- ErH2 deposited on AlGaN2 (000-1): ML-DFT-r2SCAN interface energy 0.60 J/m²
- Ba6CaGe2O12 (P3m1), interstitial Ba: ML-r2SCAN+rVV10 with HSE06 band edges (remark: further charges may be stable) transition level above valence band (0/-1) 3.23 eV
- CoRh deposited on a-SiO2: ML-DFT-r2SCAN (remark: a learned potential made the glass; this method failed a lab check) effective work function 4.57 eV
- Pb7Ta4Te11Se2 (P-1, triclinic): ML-r2SCAN+rVV10 shear modulus 18.5 GPa
- K3PaSe4 (Cmmm): ML-DFT-r2SCAN static permittivity 10.8
- Zn8InCuIr7 (P4/mmm): ML-DFT-r2SCAN estimated band gap 0.00 eV
- glassy As0.48Te0.23S0.29: ML-r2SCAN+rVV10 (remark: a learned potential made the glass) formation energy 0.03 eV/atom
- P63/mmc BN(0001) on P42/mbc PdSe(100): ML-r2SCAN+rVV10 with HSE06 band edges valence offset (film less substrate) -1.05 eV
- WSi2 (001)/Os (0001) interface: ML-r2SCAN+rVV10 (remark: this method failed a lab check) work of separation 4.83 J/m²
- amorphous La42Si34Ti24 oxynitride with 20% N: ML-r2SCAN+rVV10 (remark: a learned potential made the glass) density 4.78 g/cm³
- HfZr12Bi3 (Pmmm), (120) surface: ML-DFT-r2SCAN surface energy 1.50 J/m²
- trigonal MgBr2 (0001)/hexagonal CaAgP (10-10): ML-r2SCAN+rVV10 with HSE06 band edges valence offset (film less substrate) -5.18 eV